Properties predicted by machine learning for materials that may not exist (not simulated directly).

[ML-r2SCAN] crystalline Ta3Ni/amorphous Al2O3 stack, with 4.5 interfacial O atoms per nm² (remark: a learned potential made the glass): work of adhesion W_ad for rigid separation = 2.56 J/m^2
[ML-r2SCAN] crystalline MoVN2/amorphous HfO2 stack, with 7 interfacial O atoms per nm² (remark: a learned potential made the glass): work of adhesion W_ad for rigid separation = 3.58 J/m^2
[ML-r2SCAN] AlLu/amorphous Al2O3 stack (remark: a learned potential made the glass): work of adhesion W_ad for rigid separation = 2.88 J/m^2
[ML-r2SCAN] crystalline TiWC2/amorphous HfO2 stack, with 4.5 interfacial O atoms per nm² (remark: a learned potential made the glass): work of adhesion W_ad for rigid separation = 3.16 J/m^2
[ML-r2SCAN] crystalline WZrC2/amorphous HfSiO4 stack (remark: a learned potential made the glass): work of adhesion W_ad for rigid separation = 1.26 J/m^2
[ML-r2SCAN] IrOs/amorphous HfO2 stack, with 7 interfacial O atoms per nm² (remark: a learned potential made the glass): work of adhesion W_ad for rigid separation = 1.95 J/m^2
[ML-r2SCAN] largely disordered AlZr on amorphous HfSiO4 (remark: a learned potential made the glass): work of adhesion W_ad for rigid separation = 2.25 J/m^2
[ML-r2SCAN] Ir3Sr on amorphous ZrO2 (remark: a learned potential made the glass): work of adhesion W_ad for rigid separation = 2.34 J/m^2
[ML-r2SCAN] Sn3Ni on amorphous HfO2 (remark: a learned potential made the glass): work of adhesion W_ad for rigid separation = 0.39 J/m^2
[ML-r2SCAN] crystalline IrMo on amorphous ZrO2 (remark: a learned potential made the glass): work of adhesion W_ad for rigid separation = 2.99 J/m^2
[ML-r2SCAN] La3Ti/amorphous ZrO2 stack, with 7 interfacial O atoms per nm² (remark: a learned potential made the glass): work of adhesion W_ad for rigid separation = 3.88 J/m^2
[ML-r2SCAN] largely disordered HfRu/amorphous ZrO2 stack, with 2 interfacial O atoms per nm² (remark: a learned potential made the glass): work of adhesion W_ad for rigid separation = 4.42 J/m^2
[ML-r2SCAN] IrNi on amorphous Al2O3 with 7 O/nm² between them (remark: a learned potential made the glass): work of adhesion W_ad for rigid separation = 1.69 J/m^2
[ML-r2SCAN] SiPt/amorphous SiO2 stack (remark: a learned potential made the glass): work of adhesion W_ad for rigid separation = 0.66 J/m^2
[ML-r2SCAN] V3Pd/amorphous HfSiO4 stack (remark: a learned potential made the glass): work of adhesion W_ad for rigid separation = 1.53 J/m^2
[ML-r2SCAN] Pb3Fe/amorphous Al2O3 stack (remark: a learned potential made the glass): work of adhesion W_ad for rigid separation = 0.22 J/m^2